Machine-learning estimates, not calculations

| Compound | Method | Remark | Work of separation [J/m²] |
|---|---|---|---|
| Be(0001) on B-terminated MgB2(0001) | ML-predicted r2SCAN+rVV10 | this method has passed no lab check, and failed one on pairs that react | 4.3 |
| Hf2S(0001) [P63/mmc] covered by TaB2(10-11) [P6/mmm] | ML-predicted r2SCAN+rVV10 | - | 4.4 |
| Pm-3m NbRh3(110) on I-4 Zr3Te(100) | ML-predicted r2SCAN+rVV10 | - | 4.3 |
| Sr4P2O(001) [I4/mmm] covered by TiSi2(001) [Cmcm] | ML-predicted r2SCAN+rVV10 | this method failed a lab check: work of separation | 0.9 |
| Pnma SrZnO2(100) on Pnnm Bi2O2S(110) | ML-predicted r2SCAN+rVV10 | - | 0.7 |
| NbN(10-10) [P-6m2] covered by W2B(211) [I4/mcm] | ML-predicted r2SCAN+rVV10 | - | 3.3 |
| TaB2(10-11) [P6/mmm] covered by Tl(0001) [P63/mmc] | ML-predicted r2SCAN+rVV10 | - | 1.2 |
| P6/mmm YGa2(11-20) on Fd-3m ZnAl2S4(111) | ML-predicted r2SCAN+rVV10 | this method failed a lab check: work of separation | 1.5 |
| InGaP2(100) [P-4m2] [zincblende (110)] covered by YSi(001) [Cmcm] | ML-predicted r2SCAN+rVV10 | this method failed a lab check: work of separation | 1.3 |
| AgLaOS(001) [P4/nmm] covered by ThRh3(110) [Pm-3m] | ML-predicted r2SCAN+rVV10 | this method failed a lab check: work of separation | 2.5 |
| NbP(103) [I41md] covered by Co2MnSi(110) [Fm-3m] | ML-predicted r2SCAN+rVV10 | - | 3 |
| CaTi2O4(001) [Cmcm] covered by TaN(11-20) [P-6m2] | ML-predicted r2SCAN+rVV10 | - | 2.6 |
| R-3m RbLuS2(10-14) on P21/c NdCuS2(001) | ML-predicted r2SCAN+rVV10 | - | 0.5 |
| Pb(001) on WO3(010) (monoclinic tungsten trioxide structure) | ML-predicted r2SCAN+rVV10 | this method failed a lab check: a work of adhesion's change between two substrates | 0.5 |
| Im-3m Na(100) on Pm-3m SrTl(111) | ML-predicted r2SCAN+rVV10 | - | 0.8 |
| Ti9Se2(100) [Pbam] covered by Co(110) [Fm-3m] | ML-predicted r2SCAN+rVV10 | - | 4.9 |
| P63/mcm Zr5Si3(10-11) on F-43m CdS(110) | ML-predicted r2SCAN+rVV10 | this method failed a lab check: work of separation | 2.2 |
| P63/mcm Nb5N6(10-10) on Fm-3m Ag(111) | ML-predicted r2SCAN+rVV10 | - | 2.3 |
| Ibam Ba2ZnBi2(110) on R3m InSe(0001) | ML-predicted r2SCAN+rVV10 | - | 0.4 |
| P42/nmc Nb4O5(101) on P63mc CdBr2(0001) | ML-predicted r2SCAN+rVV10 | this method failed a lab check: work of separation | 0.7 |
| SrSnO3(010) [Pnma] covered by Cr(110) [Im-3m] | ML-predicted r2SCAN+rVV10 | this method failed a lab check: work of separation | 3.5 |
| TlCl(100) [Pm-3m] covered by K2S3(010) [Cmc21] | ML-predicted r2SCAN+rVV10 | - | 0.5 |
| BaF2(110) [Fm-3m] covered by Pd3S(001) [Cmcm] | ML-predicted r2SCAN+rVV10 | this method failed a lab check: work of separation | 0.6 |
| In(110) [I4/mmm] covered by Nb3Se4(11-20) [P63/m] | ML-predicted r2SCAN+rVV10 | - | 0.6 |
| ZnTe(100) [F-43m] covered by Sn(100) [I41/amd] | ML-predicted r2SCAN+rVV10 | this method failed a lab check: work of separation | 0.6 |
| Li3N(10-10) [P6/mmm] covered by LaH2(111) [Fm-3m] | ML-predicted r2SCAN+rVV10 | this method failed a lab check: work of separation | 0.9 |
| RbHoO2(0001) [R-3m] covered by Ni3Si(100) [Pm-3m] | ML-predicted r2SCAN+rVV10 | this method failed a lab check: work of separation | 0.5 |
| HfO2(10-1) [P21/c] covered by NbAs(103) [I41md] | ML-predicted r2SCAN+rVV10 | this method failed a lab check: work of separation | 0.9 |
| NbIr(101) [P4/mmm] covered by MoSi2(001) [I4/mmm] | ML-predicted r2SCAN+rVV10 | - | 4.2 |
| Ta2N(11-2-1) [P-31m] covered by PdSi(011) [Pnma] | ML-predicted r2SCAN+rVV10 | - | 3.2 |
| AgI(110) [F-43m] covered by Rh(111) [Fm-3m] | ML-predicted r2SCAN+rVV10 | this method failed a lab check: work of separation | 1.1 |
| P63/mmc Pt2Si3(0001) on P2/c LuTaO4(010) | ML-predicted r2SCAN+rVV10 | this method failed a lab check: work of separation | 1 |